Rough figures, taken from calculations and perturbed at random.

The formation energy ΔEf per vacancy for diffusion of tantalum-site nickel via tantalum vacancies in bcc Ta, according to approximate r²SCAN, is about 3.0 eV.
The approximate r²SCAN result for the migration barrier for 3D percolation of migration of the bromine interstitial in diamond-cubic Ge (+1 charge state) is 2.2 eV.
If you need the conduction-band offset (HfS3 minus Mg3P2) for P21/m HfS3(001) on Ia-3 Mg3P2(110), approximate r²SCAN+rVV10 with HSE06 band edges gives -0.1 eV.
If you need the binding energy Eb for Al_Ga[0] + v_In[2-] ⇌ (Al_Ga-v_In)[2-] (positive = bound) for the aluminum–vacancy complex (Al_Ga–v_In) in InGaZnO4 (P2/m, an ordered alloy) (remark: Al_Ga–v_In(-2) can rearrange into a lower defect; Al_Ga–v_In can rearrange into a lower defect), approximate PBE0 gives 0.1 eV.
The approximate HSE06 result for the valence-band offset (In0.5Ga0.5As minus InP) of the junction between the In0.5Ga0.5As layer and the underlying (001)-oriented InP is about 0.28 eV.
